ML estimates (not simulated directly)

- AgPd5S8 (space group F-43m): ML-r²SCAN+rVV10 imaginary part of the interband dielectric function at 1.5 eV 21
- C6YZr5 (space group C2/m): ML-r2SCAN imaginary part of the interband dielectric function at 1.5 eV 17
- AgAlGa (space group F-43m): ML-r2SCAN imaginary part of the interband dielectric function at 1.5 eV 11
- Be13Zr (space group Fm-3c): ML-r2SCAN imaginary part of the interband dielectric function at 1.5 eV 18
- Ti4Ge2Sb3Te6 (space group P212121): ML-r²SCAN+rVV10 imaginary part of the interband dielectric function at 1.5 eV 20
- CuAsSe (space group Pnma): ML-r2SCAN imaginary part of the interband dielectric function at 1.5 eV 9
- N2TcTm (space group P-62m): ML-r2SCAN imaginary part of the interband dielectric function at 1.5 eV 12
- C3Ga4Zn2 (space group C2/m): ML-r2SCAN imaginary part of the interband dielectric function at 1.5 eV 12
- Bi8P3Se4 (space group C2/m): ML-r2SCAN imaginary part of the interband dielectric function at 1.5 eV 24
- AlSi2Y2 (space group C2/m): ML-r2SCAN imaginary part of the interband dielectric function at 1.5 eV 21
- CTiZr (space group C2/m): ML-r2SCAN imaginary part of the interband dielectric function at 1.5 eV 19
- Y2FeCo (space group Amm2): ML-r2SCAN imaginary part of the interband dielectric function at 1.5 eV 24
- Sc6MgSb2 (space group P-62m): ML-r2SCAN imaginary part of the interband dielectric function at 1.5 eV 19
- Hf8Y (space group I4/mmm): ML-r2SCAN imaginary part of the interband dielectric function at 1.5 eV 23
- AlAu2Pt (space group P4/mmm): ML-r2SCAN imaginary part of the interband dielectric function at 1.5 eV 17
- AgAuZn4 (space group P4/mmm): ML-r2SCAN imaginary part of the interband dielectric function at 1.5 eV 15